| Compound | Functional | Remark | Threshold shift [V] |
|---|---|---|---|
| amorphous SiO2/HfO2 with a mixed-oxide dipole layer (75% Na, 25% Lu) | ML-r²SCAN | a learned potential made the glass; this method failed a lab check; the HfO2 is largely crystalline | -1.34 |
| amorphous SiO2/HfO2 with a mixed-oxide dipole layer (50% Ga, 50% Ho) | ML-r²SCAN | a learned potential made the glass; this method failed a lab check; the HfO2 is largely crystalline | -0.15 |
| amorphous SiO2/HfO2 with an oxide layer of 50% V and 50% Sn, at 3.6×10¹⁴ cations/cm² | ML-r²SCAN | a learned potential made the glass; this method failed a lab check; the HfO2 is largely crystalline | -0.14 |
| amorphous SiO2/HfO2 with a mixed-oxide dipole layer (50% Al, 50% Mg) | ML-r²SCAN | a learned potential made the glass; this method failed a lab check; the HfO2 is largely crystalline | -0.13 |